Surrogate-model predictions

* Co$_2$MnGe (110) grown on MgH$_2$ (110): surrogate r2SCAN+rVV10 (remark: this method failed a lab check: work of separation) ideal work of separation (W$_{sep}$) 1.49 J/m^2
* LaMg$_3$ (110) grown on hexagonal Co (0001): surrogate r2SCAN+rVV10 ideal work of separation (W$_{sep}$) 3 J/m^2
* Ni$_2$Si (100)–Mg (0001) interface: surrogate r2SCAN+rVV10 (remark: this method has passed no lab check, and failed one on pairs that react) separation work 2.48 J/m^2
* Ti$_3$SiC$_2$ (0001) grown on YCo$_5$ (11$\bar{2}$1): surrogate r2SCAN+rVV10 ideal work of separation (W$_{sep}$) 4.56 J/m^2
* Cu$_6$Sn$_5$ (100) grown on ferroelectric orthorhombic HfO$_2$ (110): surrogate r2SCAN+rVV10 (remark: this method failed a lab check: work of separation) ideal work of separation (W$_{sep}$) 0.95 J/m^2
* K (110) grown on LiZn (110): surrogate r2SCAN+rVV10 ideal work of separation (W$_{sep}$) 0.73 J/m^2
* TaO$_2$ (100) grown on Ag$_5$SbS$_4$ (010): surrogate r2SCAN+rVV10 (remark: this method failed a lab check: work of separation) ideal work of separation (W$_{sep}$) 0.61 J/m^2
* Bi$_2$Al$_4$O$_9$ (100) grown on Cu$_3$NbSe$_4$ (110): surrogate r2SCAN+rVV10 ideal work of separation (W$_{sep}$) 1.25 J/m^2
* PrPt$_2$ (100) grown on Fe (110): surrogate r2SCAN+rVV10 ideal work of separation (W$_{sep}$) 3.61 J/m^2
* MgSe$_2$ (110) grown on CdTe (110): surrogate r2SCAN+rVV10 ideal work of separation (W$_{sep}$) 0.8 J/m^2
* layered boron nitride-type BN (0001)–Cr (110) interface: surrogate r2SCAN+rVV10 (remark: this method failed its lab check) separation work 1.26 J/m^2
* R-3m AgScO2(0001) on R-3m CdCl2(0001): surrogate r2SCAN+rVV10 ideal work of separation (W$_{sep}$) 0.46 J/m^2
* Pt$_3$Ge (101) grown on Ta$_2$GaC (0001): surrogate r2SCAN+rVV10 ideal work of separation (W$_{sep}$) 5.37 J/m^2
* Cmc21 HfGeTe4(010) on R-3m TlBiS2(0001): surrogate r2SCAN+rVV10 ideal work of separation (W$_{sep}$) 0.2 J/m^2
* I4/mmm Mn2Au(110) on Cmcm SrSn(001): surrogate r2SCAN+rVV10 ideal work of separation (W$_{sep}$) 1.41 J/m^2
* Nb$_2$O$_5$ (111)–Ba (110) interface: surrogate r2SCAN+rVV10 (remark: this method failed a lab check: a work of adhesion's change between two substrates) separation work 1.93 J/m^2